Every entry in this file is a machine-learned estimate of what the listed functional would return, not a calculated or measured result. Some random noise has been added.

When the Cr-on-Ge substitution immediately neighbouring substitutional P on the Ge site in SiGe is treated with ML-predicted HSE06, the neutral-state binding energy is 1.71 eV.
Applied to a complex of Cl at a site normally held by O and Y substituting for Al at nearest-neighbour separation in α-Al2O3, ML-predicted HSE06 gives the association energy (energy released on pairing, with all species neutral) as 0.91 eV.
Using ML-predicted r2SCAN, we find that the work of separation for the Tl(0001)/scheelite-type LiYF4(112) junction incorporating S at a coverage of 1.38 ML (remark: not checked against measurements) is about 0.1 J/m².
The short answer is that the ML-predicted r2SCAN relaxed separation work for an overlayer of Ga(010) on rock salt-type NaF(001) with 2.9 atoms of Ti per square nanometre at the buried interface (remark: not checked against measurements) is about 0.3 J/m2.
The relaxed work of separation (impurity left on the energetically preferred surface) obtained with ML-predicted r2SCAN+rVV10 for the Ni(001)/SrO-ended cubic perovskite-type SrTiO3(001) interface after the addition of 6.6 S atoms per square nanometre (remark: this method failed a lab check: a work of adhesion's change between two substrates) is 0.7 J/m2.
For a pair of adjacent defects in SiGe (F-43m) comprising a vacant Si site and an interstitial Pt atom (remark: all defects neutral), we find the ML-predicted HSE06 pairwise binding energy to be 3.5 eV.
We consider one Sb atom in place of a host Al atom immediately neighbouring La occupying one Al site in AlAs (F-43m), for which the ML-predicted HSE06 pair dissociation energy (energy needed to split the neutral pair into isolated neutral defects) is 0.11 eV.
The ML-predicted HSE06 number for the complex binding energy (sum of the two neutral formation energies minus that of the neutral pair) of F at an interstitial site and Re at a site normally held by B side by side in bulk hexagonal BN is about 1.8 eV.
Based on ML-predicted r2SCAN+rVV10, the interfacial work of separation for Pd(001) on SnO2(101) (rutile structure) with C at a dose of 3.7e14 cm^-2 trapped beneath the film (remark: this method failed a lab check: a work of adhesion's change between two substrates) is estimated at 1.4 J/m2.
ML-predicted HSE06 predicts the defect binding energy (pair and separate parts all uncharged, positive means bound) for the 1NN complex of Sb at a site normally held by Sc with a single Cu atom replacing Sc in Sc2O3 to be 5.3 eV.
Evaluating the pair binding energy (energy of the isolated neutral defects minus that of the neutral pair) for Te substituting for O and a single Cl interstitial in adjacent positions in the BeO lattice with ML-predicted HSE06 gives about 0.04 eV.
The ML-predicted HSE06 data give the interstitial binding energy (relative to the existing neutral cluster and a distant neutral interstitial, positive if bound) for Co at an interstitial site attached to the BiV complex in silicon as 2.79 eV.
According to ML-predicted HSE06, the defect-defect binding energy for the Na interstitial with P on the Ge sublattice as its nearest neighbour in SiGe (F-43m) (remark: all defects neutral) equals 0.4 eV.
ML-predicted r2SCAN | one Ta atom in an interstitial position at the HfGe/Si(111) interface (remark: an idealized interface) | interfacial segregation energy (energy at the preferred interface site, taking the semiconductor interior as zero) | about -3.2 eV
Applied to the NiSi/SiGe(001) interface with substitutional Sb on the Si site (remark: an idealized interface), ML-predicted r2SCAN gives the dopant segregation energy (best interface site relative to the semiconductor interior, negative if the interface is preferred) as -1.3 eV.
For reference, the ML-predicted r2SCAN+rVV10 relaxed adhesion energy (work per area to split the interface, minimized over which surface keeps the impurity) for AgMg(110) bonded to rutile-type IrO2(100) with P at 0.17 monolayer coverage in between (remark: this method has passed no lab check, and failed one on pairs that react) is 3.3 J/m².
